Estimated by a model fitted to DFT

Fm-3m CoSi2(111) on Cmcm Nb2B3(010) / ML-estimated r2SCAN+rVV10 / ideal work of separation (W_sep) 4.1 J/m^2
cubic Ag(111) on hexagonal AlB2(10-11) / ML-estimated r2SCAN+rVV10 / ideal work of separation (W_sep) 1.8 J/m^2
orthorhombic NiB(111) on tetragonal MgH2(100) / ML-estimated r2SCAN+rVV10 (remark: this method failed a lab check: work of separation) / ideal work of separation (W_sep) 1.6 J/m^2
tetragonal Y2BiO2(103) on cubic ThN(100) / ML-estimated r2SCAN+rVV10 / ideal work of separation (W_sep) 1.6 J/m^2
Aem2 Ta3S2(010) on P-4m2 Ga2AsP(112) [zincblende (110)] / ML-estimated r2SCAN+rVV10 (remark: this method failed a lab check: work of separation) / ideal work of separation (W_sep) 0.3 J/m^2
cubic Al(111) on cubic Cs(111) / ML-estimated r2SCAN+rVV10 / ideal work of separation (W_sep) 0.6 J/m^2
tetragonal Ta3B2(100) on cubic Ag(110) / ML-estimated r2SCAN+rVV10 / ideal work of separation (W_sep) 2.6 J/m^2
I-42d AgAlTe2(110) on Fd-3m C(111) / ML-estimated r2SCAN+rVV10 / ideal work of separation (W_sep) 2.1 J/m^2
orthorhombic Nb5B6(010) on trigonal Ta2C(0001) / ML-estimated r2SCAN+rVV10 / ideal work of separation (W_sep) 5 J/m^2
Pm-3m NbO(100) on Cmcm ZrSi(010) / ML-estimated r2SCAN+rVV10 / ideal work of separation (W_sep) 3.6 J/m^2
orthorhombic SiS2(100) on hexagonal K3P(10-10) / ML-estimated r2SCAN+rVV10 / ideal work of separation (W_sep) 0.3 J/m^2
cubic VTc(111) on TaN(10-10) (P-6m2) / ML-estimated r2SCAN+rVV10 / ideal work of separation (W_sep) 3.2 J/m^2